# Properties predicted by machine learning for real and hypothetical materials

crystal & space group & case & functional & result \\
\hline
IrGe2 & P2_1/c & - & ML-DFT-r2SCAN & average sound velocity 2.7 km s⁻¹ \\
Ta2O5 (tantalum pentoxide) & Cmcm & - & ML-DFT-r2SCAN & crystallographic density Dx 7.2 g cm⁻³ \\
CsSb(IO3)4 & C2 & - & ML-DFT-r2SCAN & effective d33 along the optimum direction 23 pC/N \\
BaAu4P2 & C2/m & - & ML-r²SCAN+rVV10 & intensity reflection coefficient at 650 nm 44 % \\
VFe2Sn2SbMo3O18 & R3 & - & ML-DFT-r2SCAN & largest gap in the vibrational density of states (VDOS) 90 1/cm \\
Hf3Ti15Mn6Zn2Ag & P1 & - & ML-DFT-r2SCAN & interband part of Im ε(ω) at a photon energy of 3 eV 18 \\
NaGd(PO4)F & C2/m & (001) surface & ML-DFT-r2SCAN & position of filled surface states above the valence band edge 0.42 eV \\
SmSc7N8 & Fm-3m & at T = 300 K & ML-DFT-r2SCAN & median group velocity of heat-carrying phonons 4.6 km s⁻¹ \\
Nd2Cu2Cd & Cmmm & - & ML-DFT-r2SCAN & lattice vibrational free energy at 200 K -20 meV atom⁻¹ \\
ZrGeAl & P-62m & - & ML-DFT-r2SCAN & C11 196 GPa \\
HfPtSn & F-43m & at 300 K & ML-DFT-r2SCAN & median phonon MFP for thermal transport 63 nm \\
Ac2Ru2B2C & Fmmm & - & ML-DFT-r2SCAN & absorptive part ε2 of the interband dielectric function averaged from 800 to 2500 nm 22 \\